Surrogate-model predictions

1. MgF2 (101)/Al (111) interface: ML-predicted r2SCAN+rVV10 (remark: this method failed a lab check: a work of adhesion's change between two substrates) work of separation 0.33 J/m²
2. P-4m2 Ga2AsP (112) [zincblende (110)] on a Pnma PrScO3 (100) substrate: ML-predicted r2SCAN+rVV10 work of separation 1.44 J/m²